## a-S-Nb-Ta-Ge (30 at.% Nb, 16 at.% Ta and 10 at.% Ge, balance S)
ML-r2SCAN with HSE06's shift results
remark: a learned potential made the glass; this method failed a lab check
predicted Tauc optical gap: 2.4 eV

## a-AlSrSiON (31.5 at.% Al, 7.4 at.% Sr, 4.8 at.% Si, 39.9 at.% O and 16.3 at.% N)
ML-r2SCAN with HSE06's shift results
remark: a learned potential made the glass; this method failed a lab check
predicted Tauc optical gap: 4.6 eV